Machine-learning estimates, not calculations

ML-predicted r2SCAN run on SiC, Co_int^+3, 3C finished: migration barrier = 3.42 eV
ML-estimated HSE06 run on hafnon, HfSiO4, substitutional Ta on the Si site with the O monovacancy as its nearest neighbour finished: binding energy (attraction positive) for Ta_Si(-1) + v_O(-2) → Ta_Si–v_O(-3) = 2.71 eV
surrogate HSE06 run on monoclinic HfO2, C on O's site next to interstitial Na (remark: shallow levels aren't counted) finished: +5/+2 thermodynamic level (from VBM) = 2.62 eV
ML-estimated r2SCAN run on NiSi2 in Fm-3m, vacancy-mediated silver diffusion, fluorite-type, on Ni's site, paired with a vacancy of Ni finished: migration energy = 3.57 eV
surrogate HSE06 run on monoclinic ZrO2, Si-on-Zr substitution in the first coordination shell of the Ge-on-Zr substitution finished: binding energy of the neutral pair = 0.61 eV
surrogate HSE06 run on β-Ga2O3, Ca at a site normally held by Ga in the first coordination shell of Na substituting for Ga (remark: shallow levels aren't counted) finished: -2/-3 charge-state transition energy above the VBM = 2.09 eV
ML-HSE06 run on zinc-blende ZnTe, substitutional Sn on the Zn site adjacent to Br at a site normally held by Te finished: neutral-state association energy = 0.53 eV
estimated r2SCAN run on TaN, vacancy-assisted Li on N sites (with V_N), WC-type finished: migration barrier = 3.98 eV
ML-estimated HSE06 run on wurtzite GaN in P63mc, Nb_Ga-V_N complex (remark: shallow levels aren't counted) finished: energy of the +2/+1 transition above the valence band top = 1.63 eV
ML-estimated HSE06 run on bixbyite Sc2O3, Mg on Sc's site next to interstitial Ni finished: pair binding energy at total charge 0 = 0.66 eV
ML-predicted HSE06 run on alpha-SnO, one Zn atom in place of a host Sn atom adjacent to a single Mg atom replacing Sn (remark: shallow levels aren't counted) finished: energy of the 0/-1 transition above the valence band top = 0.39 eV
ML-estimated HSE06 run on rutile SnO2 in P42/mnm, nearest-neighbor pair of a Ni interstitial and an O vacancy (remark: shallow levels aren't counted) finished: transition level above valence band (+2/+1) = 2.23 eV